Estimated by a model fitted to DFT

Ta on Si's site next to interstitial H in 4H-SiC [P63mc] was studied in ML-predicted hybrid DFT (HSE06), where its E_bind (> 0 is attractive) for neutral defects equals 2.56 eV.
Within ML-hybrid DFT (HSE06), chromium in an interstitial position paired with chlorine in an interstitial position (Cr(i)–Cl(i)) in diamond cubic Si [Fd-3m] is found to have an E_bind (> 0 is attractive) for n-type limit, EF = Ec of 1.07 eV.
Sc on Mg's site next to Zn on Mg's site in MgO [Fm-3m] was studied in ML-hybrid DFT (HSE06), where its E_bind (> 0 is attractive) for neutral defects equals 0.47 eV.
Interstitial Be next to interstitial O in hexagonal La2O3 [P-3m1] was studied in ML-predicted hybrid DFT (HSE06), where its E_bind (> 0 is attractive) for EF = Ev + Eg/2 equals 1.19 eV.
An oxygen interstitial paired with fluorine in an interstitial position (O(i)–F(i)) in bixbyite In2O3 [Ia-3] was studied in ML-predicted hybrid DFT (HSE06), where its E_bind (> 0 is attractive) for F(i)⁻¹ + O(i)⁰ → (F(i)-O(i))⁻¹ equals 0.24 eV.
A niobium substitutional on gallium paired with a calcium substitutional on gallium (Nb(Ga)–Ca(Ga)) in hexagonal GaN was studied in estimated hybrid DFT (HSE06), where its E_bind (> 0 is attractive) for neutral defects equals 2.93 eV.
Nickel in an interstitial position paired with a tellurium substitutional on oxygen (Ni(i)–Te(O)) in C-type Sc2O3 was studied in ML-hybrid DFT (HSE06), where its E_bind (> 0 is attractive) for Te(O)⁰ + Ni(i)⁺² → (Te(O)-Ni(i))⁺² equals 0.76 eV.
Within surrogate hybrid DFT (HSE06), potassium in an interstitial position paired with a potassium substitutional on molybdenum (K(i)–K(Mo)) in 2H-MoS2 [P63/mmc] is found to have an E_bind (> 0 is attractive) for K(Mo)⁻¹ + K(i)⁺¹ → (K(Mo)-K(i))⁰ of 0.84 eV.
Na on Sr's site next to Sb on Sr's site in tetragonal SrTiO3 [I4/mcm] was studied in ML-hybrid DFT (HSE06), where its E_bind (> 0 is attractive) for Fermi level at the host's own trapped hole's level equals 0.14 eV.
Within ML-hybrid DFT (HSE06), fluorine in an interstitial position paired with a strontium substitutional on gallium (F(i)–Sr(Ga)) in InGaZnO4 [P2/m] (an ordered alloy) is found to have an E_bind (> 0 is attractive) for Sr(Ga)⁰ + F(i)⁰ → (Sr(Ga)-F(i))⁰ of 1.19 eV.
A silicon-on-oxygen antisite defect paired with a boron substitutional on silicon (Si(O)–B(Si)) in α-quartz SiO2 [P3221] was studied in ML-hybrid DFT (HSE06), where its E_bind (> 0 is attractive) for B(Si)⁻¹ + Si(O)⁰ → (B(Si)-Si(O))⁻¹ equals 1.12 eV.
An yttrium substitutional on zirconium paired with a barium substitutional on zirconium (Y(Zr)–Ba(Zr)) in monoclinic ZrO2 was studied in ML-predicted hybrid DFT (HSE06), where its E_bind (> 0 is attractive) for Ba(Zr)⁺¹ + Y(Zr)⁰ → (Ba(Zr)-Y(Zr))⁺¹ equals 0.44 eV.